{"formula": "KH₃PO₃F", "sg": "P2₁/c, no. 14", "xc": "ML-r2SCAN", "strongest infrared line [cm-1]": 2479}